Surrogate-model predictions

[surrogate r2SCAN+rVV10] rhombohedral ZnTiO₃(0001) on orthorhombic SnS(100): separation work = 0.61 J m-2
[surrogate r2SCAN+rVV10] I4/mmm SnF4(001) on Fm-3m Na2Se(111): separation work = 0.46 J m-2
[surrogate r2SCAN+rVV10] tetragonal MnPd(001) on orthorhombic SrHfO₃(010) (remark: this method failed a lab check: work of separation): separation work = 1.67 J m-2
[surrogate r2SCAN+rVV10] film of Ti(0001) on Zr-terminated CaZrO₃(010) (orthorhombic perovskite structure) (remark: this method failed a lab check: a work of adhesion's change between two substrates): ideal work of separation (W_sep) = 2.43 J m-2
[surrogate r2SCAN+rVV10] tetragonal TiAl(101) on trigonal AgScSe₂(101̄2) (remark: this method failed a lab check: work of separation): separation work = 1.64 J m-2
[surrogate r2SCAN+rVV10] cubic NiAl(110) on orthorhombic Sr₂In₂O₅(100) (remark: this method failed a lab check: work of separation): separation work = 2.42 J m-2
[surrogate r2SCAN+rVV10] bcc V(110) on tetragonal Mo₂B(001): separation work = 5.62 J m-2
[surrogate r2SCAN+rVV10] Im-3m K(110) on Cmc21 MoP2(021): separation work = 1.03 J m-2
[surrogate r2SCAN+rVV10] rhombohedral LaCuO₂(011̄2) on monoclinic ZrSe₃(101): separation work = 0.57 J m-2
[surrogate r2SCAN+rVV10] fcc Al(111) on cubic SrMg(111): separation work = 1.5 J m-2
[surrogate r2SCAN+rVV10] orthorhombic FeP₂(001) on CsCl-type TlCl(110): separation work = 0.91 J m-2
[surrogate r2SCAN+rVV10] hexagonal Pm(0001) on zinc-blende ZnTe(100) (remark: this method failed a lab check: work of separation): separation work = 1.94 J m-2
[surrogate r2SCAN+rVV10] hexagonal AlB₂(0001) on hexagonal Ta₂GaC(0001): separation work = 6.29 J m-2
[surrogate r2SCAN+rVV10] B2 HoRh(110) on fcc Al(100): separation work = 3.04 J m-2
[surrogate r2SCAN+rVV10] hexagonal La(0001) on rhombohedral Al₂O₃(0001) (remark: this method failed a lab check: work of separation): separation work = 2.02 J m-2
[surrogate r2SCAN+rVV10] cubic LaRh₂(111) on cubic HfC(100): separation work = 2.34 J m-2
[surrogate r2SCAN+rVV10] tetragonal VNi₃(001) on hexagonal Pd₂Ge(101̄0): separation work = 4.18 J m-2
[surrogate r2SCAN+rVV10] P6/mmm LaCu2(10-10) on Pmn21 Cu2HgSiS4(010) (remark: this method failed a lab check: work of separation): separation work = 1.97 J m-2
[surrogate r2SCAN+rVV10] P3121 GeO2(10-10) on Cmcm Ca3VN3(010): separation work = 2.5 J m-2
[surrogate r2SCAN+rVV10] ZrSi2-type HfGe₂(001) on monoclinic Al₂O₃(100) (remark: this method failed a lab check: work of separation): separation work = 0.53 J m-2
[surrogate r2SCAN+rVV10] cubic AlAs(110) on orthorhombic Pb₃O₄(100): separation work = 1.61 J m-2
[surrogate r2SCAN+rVV10] tetragonal Zr₅Te₄(110) on stannite Ag₂ZnSnS₄(001) (remark: this method failed a lab check: work of separation): separation work = 0.8 J m-2
[surrogate r2SCAN+rVV10] cubic YPt₃(110) on cubic TiN(100): separation work = 2.73 J m-2
[surrogate r2SCAN+rVV10] tetragonal Zr₅Te₄(100) on hexagonal Be(0001): separation work = 0.72 J m-2
[surrogate r2SCAN+rVV10] Pm-3m Sr3SnO(110) on P2/c ScTaO4(110) (remark: this method failed a lab check: work of separation): separation work = 1.39 J m-2
[surrogate r2SCAN+rVV10] Fm-3m Cu(110) on P63mc CdSe(11-20) (remark: this method failed a lab check: work of separation): separation work = 1.39 J m-2
[surrogate r2SCAN+rVV10] Fm-3m Ac(110) on Fm-3m TaN(100): separation work = 1.51 J m-2
[surrogate r2SCAN+rVV10] tetragonal Mo₅Ge₃(110) on cubic ZrOS(110) (remark: this method failed a lab check: work of separation): separation work = 1.63 J m-2
[surrogate r2SCAN+rVV10] Pnma SrNbO3(010) on Pnma ZrGe(110): separation work = 1.82 J m-2
[surrogate r2SCAN+rVV10] film of Re(0001) on MoB(110) (α-MoB structure) (remark: this method has passed no lab check, and failed one on pairs that react): ideal work of separation (W_sep) = 4.59 J m-2
[surrogate r2SCAN+rVV10] hexagonal AlB₂(0001) on tetragonal NiSi₃P₄(102) (remark: this method failed a lab check: work of separation): separation work = 1.45 J m-2
[surrogate r2SCAN+rVV10] Pm-3m TlCl(100) on Pcca BiGaO3(001): separation work = 0.34 J m-2